Estimates, from a fitted model

# ML-estimated bulk modulus [gigapascals]; ML-estimated polycrystalline shear modulus [GPa]; ML-estimated formation energy [eV/at.]; ML-estimated thermal conductivity κ [W/(m K)]; ML-estimated Vickers hardness [GPa]
HO3: 8.3 7.2 -0.03 2.64 0.96
LiBrF6: 16.5 11 -1.45 1.25 1.44
Ta₀.₀₂Mo₁.₉₈S₃: 108 64 -0.85 7.0 6.2
CaIF (P4/nmm): 24.2 15 -3.03 2.31 1.34
Mg₀.₂₅Fe₀.₇₅Te₀.₉₆₃: 33.4 18 -0.33 2.21 1.47
Be2BF7: 16.1 15 -3.35 3.29 3.09
BaSb₁₂Ni₄: 80 43 -0.29 11.7 5.1
TaH₂₁C₁₈N₇: 11.6 7.5 -0.02 3.82 2.19
Zn(CO)2: 61 25 -0.88 3.43 4.41
Bi₂SeF: 52 18 -0.92 2.29 1.01
Ge₃NCl₁₇: 8.6 4.4 -0.65 1.00 0.70
Ru₂LaSb₂: 87 49 -0.65 10.6 4.15
Sn₁₂Ru₄Ho₃: 97 45 -0.47 6.8 3.56
CuBr₂O₆: 23.2 15 -0.17 2.11 2.30
MnMgO₂: 159 90 -2.58 8.7 6.1
GeSn₂: 54 28 0.01 8.1 3.37
NaCrS₂O₈: 40.7 30 -1.86 3.41 5.2
Tl1.85Cd0.15Mn2O7: 201 67 -1.47 3.10 8.8
BiGa₃Mg₂O₈: 121 53 -2.28 2.67 7.6
Pd₅Li₂: 132 42 -0.29 57 1.98
HoNdSi: 63 39 -0.71 4.78 3.15
NaAsGe₂O₆ (C2/c): 58 33 -1.82 2.35 5.1
Mn₂Zn₂Ca₃O₅S₂: 94 47 -2.29 2.61 4.20
Al₂MgSe₄ (I-4): 41.8 20 -1.22 2.17 2.63